Machine-learning estimates, not calculations

ZnS (110) [F-43m] grown on K2S (110) [Fm-3m]
functional: ML-estimated r²SCAN+rVV10
work of interfacial separation: 0.7 J/m²

Pb (001) in contact with Al2SiO5 (001)
functional: ML-estimated r²SCAN+rVV10
remark: this method failed a lab check: a work of adhesion's change between two substrates
work of separation (WoS): 0.43 J/m²

F-43m AlSb(110) on F-43m CdS(100)
functional: ML-estimated r²SCAN+rVV10
work of interfacial separation: 0.95 J/m²

InBi (102) [P4/nmm] grown on BaAg5 (11-21) [P6/mmm]
functional: ML-estimated r²SCAN+rVV10
work of interfacial separation: 1.35 J/m²

TiAlN2 (001) [P4/mmm] [rock salt (100)] grown on Zr (0001) [P6_3/mmc]
functional: ML-estimated r²SCAN+rVV10
work of interfacial separation: 3.16 J/m²

Ca2PI (10-14) [R-3m] grown on B6P (10-11) [R-3m]
functional: ML-estimated r²SCAN+rVV10
work of interfacial separation: 1.37 J/m²

4H SiC (0001)A grown on KCl (100) [Fm-3m]
functional: ML-estimated r²SCAN+rVV10
work of interfacial separation: 0.31 J/m²

NdPt2 (111) [Fd-3m] grown on HfC (100) [Fm-3m]
functional: ML-estimated r²SCAN+rVV10
work of interfacial separation: 2.52 J/m²

Y5Ge3 (0001) [P6_3/mcm] grown on TiGe2 (010) [Fddd]
functional: ML-estimated r²SCAN+rVV10
work of interfacial separation: 2.52 J/m²

Ca (111) in contact with Sr-terminated SrMoO3 (001)
functional: ML-estimated r²SCAN+rVV10
remark: this method has passed no lab check, and failed one on pairs that react
work of separation (WoS): 1.09 J/m²

Ti6Ge5 (011) [Ibam] grown on Ga (001) [Cmce]
functional: ML-estimated r²SCAN+rVV10
work of interfacial separation: 2.49 J/m²

Fd-3m LaNi2(111) on P63/mmc Hf2S(0001)
functional: ML-estimated r²SCAN+rVV10
work of interfacial separation: 2.79 J/m²

LaPb3 (110) [Pm-3m] grown on LaPd3 (110) [Pm-3m]
functional: ML-estimated r²SCAN+rVV10
work of interfacial separation: 2.35 J/m²

RuAl (100) [Pm-3m] grown on CdTe (100) [F-43m]
functional: ML-estimated r²SCAN+rVV10
remark: this method failed a lab check: work of separation
work of interfacial separation: 2.72 J/m²

CuPd (110) in contact with NaTaO3 (001)
functional: ML-estimated r²SCAN+rVV10
remark: this method failed a lab check: a work of adhesion's change between two substrates
work of separation (WoS): 1.09 J/m²

Pnma NiSi(001) on P-6m2 ZrTe(11-20)
functional: ML-estimated r²SCAN+rVV10
work of interfacial separation: 1.94 J/m²

Ti3AlN (110) [Pm-3m] grown on BaTiO3 (110) [P4mm]
functional: ML-estimated r²SCAN+rVV10
remark: this method failed a lab check: work of separation
work of interfacial separation: 2.94 J/m²

Pm-3m SmRh(110) on I4/mmm In(110)
functional: ML-estimated r²SCAN+rVV10
work of interfacial separation: 1.95 J/m²

P63/mmc Ru(0001) on I-42d CaGeN2(101)
functional: ML-estimated r²SCAN+rVV10
remark: this method failed a lab check: work of separation
work of interfacial separation: 2.33 J/m²

C (0001) [P6_3/mmc] grown on CaSe (100) [Fm-3m]
functional: ML-estimated r²SCAN+rVV10
remark: this method failed a lab check: work of separation
work of interfacial separation: 0.24 J/m²

PtSn (10-10) [P6_3/mmc] grown on LaRh (111) [Cmcm]
functional: ML-estimated r²SCAN+rVV10
work of interfacial separation: 2.22 J/m²

LaPt2 (100) [Fd-3m] grown on Ga (001) [Cmce]
functional: ML-estimated r²SCAN+rVV10
work of interfacial separation: 2.41 J/m²

GaP (110) [F-43m] grown on Si3Ge (110) [P-4m2] [diamond structure (100)]
functional: ML-estimated r²SCAN+rVV10
work of interfacial separation: 1.83 J/m²

Ni (111) in contact with rutile-type GeO2 (101)
functional: ML-estimated r²SCAN+rVV10
remark: this method failed a lab check: a work of adhesion's change between two substrates
work of separation (WoS): 1.93 J/m²

ZrCl2 (0001) [R3m] grown on SnSe (111) [Cmcm]
functional: ML-estimated r²SCAN+rVV10
work of interfacial separation: 0.21 J/m²

P-3m1 ZrTe2(0001) on Pnma Pt2Ge3(100)
functional: ML-estimated r²SCAN+rVV10
work of interfacial separation: 0.99 J/m²

Cr5B3 (101) [I4/mcm] grown on GdTaO4 (001) [P2/c]
functional: ML-estimated r²SCAN+rVV10
remark: this method failed a lab check: work of separation
work of interfacial separation: 2.27 J/m²

LaZn (100) [Pm-3m] grown on CoAl2O4 (100) [Fd-3m]
functional: ML-estimated r²SCAN+rVV10
remark: this method failed a lab check: work of separation
work of interfacial separation: 3.3 J/m²

Pd3S (110) [Cmcm] grown on La (111) [Fm-3m]
functional: ML-estimated r²SCAN+rVV10
work of interfacial separation: 3.96 J/m²

Hf (0001) in contact with RhSi (001)
functional: ML-estimated r²SCAN+rVV10
remark: this method has passed no lab check, and failed one on pairs that react
work of separation (WoS): 4.03 J/m²

Pnma NiGe(001) on P4/mmm NbRu(110)
functional: ML-estimated r²SCAN+rVV10
work of interfacial separation: 3.62 J/m²

Bi4Se3 (0001) [R-3m] grown on NiTe2 (0001) [P-3m1]
functional: ML-estimated r²SCAN+rVV10
work of interfacial separation: 0.44 J/m²